Task: estimate the ML-r2SCAN result for ScSn3 intermetallic (Pm-3m).
Answer: shear modulus G 11.3 GPa

Q: What does ML-r2SCAN give for the (211) surface plane of Ti2CoIr intermetallic (Fm-3m)?
A: The surface formation energy is 2.49 J/m^2.

Q: What does ML-r2SCAN+rVV10, without spin-orbit coupling, averaged at 300 K, over all directions give for Cs4Hf2Ta2B4CO19 (Immm)?
A: The avg. mh* is 5.3 m0.

Q: What does ML-r2SCAN+rVV10 give for double-layer NbTe2 (remark: this method failed a lab check)?
A: The work of separation is 0.452 J/m^2.

Task: estimate the ML-r2SCAN+rVV10 result for Be7As3ON9 (Pmc21).
Answer: incompressibility 214 GPa

Q: What does ML-r2SCAN give for La8PdSn2 intermetallic (C2/m)?
A: The ħω_p is 2.06 eV.

Q: What does ML-r2SCAN+rVV10 give for monolayer WSSe (Se side down) on Al(100)?
A: The rigid work of separation is 0.37 J/m^2.

Task: estimate the ML-r2SCAN+rVV10 result for monolayer Bi2Te3 on Fe(100).
Answer: rigid work of separation 2.60 J/m^2

Q: What does ML-r2SCAN give for the (110) surface plane of CuHfRhCo intermetallic (F-43m)?
A: The WF is 4.32 eV.

Q: What does ML-r2SCAN+rVV10 with HSE06 band edges give for R-3m Bi2Te3(0001) on P42/nmc ZrO2(100)?
A: The hole barrier from Bi2Te3 into ZrO2 is 1.67 eV.

Task: estimate the ML-r2SCAN result for La2TiZnP2O2 (P-4m2).
Answer: predicted band gap 0.00 eV

Task: estimate the ML-r2SCAN with HSE06's shift result for amorphous P67Hf33 oxynitride with 48% N (remark: a learned potential made the glass; this method failed a lab check).
Answer: predicted Eg (Tauc) 4.20 eV